Predictions of a model fitted to DFT for materials that may not exist:

CaAcAlO4 (space group I4mm) / ML-hybrid DFT (HSE06) / estimated E_gap: 4.88 eV
Rb₂BaCeO₄ (space group P2/m, No. 10) / ML-hybrid DFT (HSE06) / estimated E_gap: 3.76 eV
V₃Cu₂Ge₂O₁₄ (space group P2/m, No. 10) / ML-evGW0 / estimated E_gap: 1.34 eV
C₁₂H₂₃O₂P (space group Cmc2₁, No. 36) / ML-hybrid DFT (HSE06) / estimated E_gap: 6.08 eV
Na₂TlGdCl₆ (space group R3̄, No. 148) / ML-hybrid DFT (HSE06) / estimated E_gap: 5.28 eV
AlBTe₂Se (space group C222, No. 21) / ML-hybrid DFT (HSE06) / estimated E_gap: 1.75 eV
Gd₇YGa₈O₂₄ (space group Cm, No. 8) / ML-hybrid DFT (HSE06) / estimated E_gap: 5.85 eV
Hg4CdSe5 (space group R3m) / ML-hybrid DFT (HSE06) / estimated E_gap: 0.03 eV
SrIn2Se2O2 (space group Cccm) / ML-hybrid DFT (HSE06) / estimated E_gap: 2.59 eV
Sr2ZnCoO4 (space group P3121) / ML-hybrid DFT (HSE06) / estimated E_gap: 3.07 eV
Th2Se3 (space group P-4m2) / ML-hybrid DFT (HSE06) / estimated E_gap: 0.00 eV
C6Te2F12 (space group P21/c) / ML-hybrid DFT (HSE06) / estimated E_gap: 2.81 eV
C₈H₂Sc₂O₆ (space group R3̄, No. 148) / ML-hybrid DFT (HSE06) / estimated E_gap: 4.15 eV
K₅Ta₃O₁₀ (space group C2/c, No. 15) / ML-DD-r2SCANH / estimated E_gap: 7.10 eV
C₁₄H₆CsN₇O₃ (space group Cm, No. 8) / ML-hybrid DFT (HSE06) / estimated E_gap: 3.03 eV
BeZn₃B₂P₂O₁₂ (space group P2₁/c, No. 14) / ML-DD-r2SCANH / estimated E_gap: 8.21 eV
Be2CaF6 (space group I4/mmm) / ML-hybrid DFT (HSE06) / estimated E_gap: 10.00 eV
Bi₂O₂(SeO₃) (space group Aem2, No. 39) / ML-G0W0 with spin-orbit coupling / estimated E_gap: 4.24 eV
Cs₃AsS₃ (space group P2₁3, No. 198) / ML-hybrid DFT (HSE06) / estimated E_gap: 3.59 eV
TlPb₂LaCl₆ (space group R3, No. 146) / ML-hybrid DFT (HSE06) / estimated E_gap: 4.14 eV
Ba₄Y₁₂Ti₃Zn₇O₁₅ (space group Amm2, No. 38) / ML-hybrid DFT (HSE06) / estimated E_gap: 0.00 eV
Ba₇Ru₈O₂₄ (space group Pm3̄m, No. 221) / ML-hybrid DFT (HSE06) / estimated E_gap: 0.00 eV
Ba₃Bi₂Sb₅Ir₃Pd₅ (space group Pmmm, No. 47) / ML-hybrid DFT (HSE06) / estimated E_gap: 0.00 eV
CsRb₂Ho(AsO₄)₂ (space group C2, No. 5) / ML-hybrid DFT (HSE06) (remark: 4f levels left out) / estimated E_gap: 5.81 eV